A fitted model's guesses (not calculations).

Compound, Space group, Method, Remark, Highest phonon wavenumber at q = 0 (without LO–TO splitting) [cm^-1]
orthorhombic B6Ga3La3O22Ti2, No. 20, ML-r²SCAN, without LO-TO splitting, 1314
triclinic LuO4PZn, No. 2, ML-r²SCAN, without LO-TO splitting, 1033